Ti2CuZn3 (space group Pbam) was studied in ML-r²SCAN, where its rms Fermi velocity equals 3.69 ×10⁵ m/s.
Within ML-r2SCAN shifted to the HSE06 gap, hexagonal Ca$_4$UTlV$_3$O$_{14}$ (space group P6$_3$/mmc, no. 194) is found to have a refractive index at 589 nm (across c) of 2.22.